## F-43m InP(110) on Fm-3m BaSe(100)
ML-r2SCAN+rVV10 with HSE06 band edges results
valence-band edge of InP above that of BaSe: 0.5 eV

## Ca3WO6(001) [P21/c] covered by BaAgP(0001) [P63/mmc]
ML-r2SCAN+rVV10 with HSE06 band edges results
valence-band edge of BaAgP above that of Ca3WO6: 4.2 eV

## SrAs(10-10) [P-62m] covered by KH(100) [Fm-3m]
ML-r2SCAN+rVV10 with HSE06 band edges results
valence-band edge of KH above that of SrAs: -2.8 eV

## MnF2(100) [P42/mnm] covered by Cu2O(110) [Pn-3m]
ML-r2SCAN+rVV10 with HSE06 band edges results
valence-band edge of Cu2O above that of MnF2: 1.7 eV

## Si(110) [Fd-3m] covered by CsPbF3(100) [Pm-3m], fit 3
ML-r2SCAN+rVV10 with HSE06 band edges results
valence-band edge of CsPbF3 above that of Si: -0.5 eV

## Cu2O(110) [Pn-3m] covered by CaNb2O6(010) [Pbcn]
ML-r2SCAN+rVV10 with HSE06 band edges results
valence-band edge of CaNb2O6 above that of Cu2O: -3.2 eV

## SrZnO2(101) [Pnma] covered by BaTiO3(11-20) [R3m]
ML-r2SCAN+rVV10 with HSE06 band edges results
valence-band edge of BaTiO3 above that of SrZnO2: -0.7 eV

## P42/mnm SnO2(100) on R-3m Ba3Nb2O8(0001)
ML-r2SCAN+rVV10 with HSE06 band edges results
valence-band edge of SnO2 above that of Ba3Nb2O8: -2.7 eV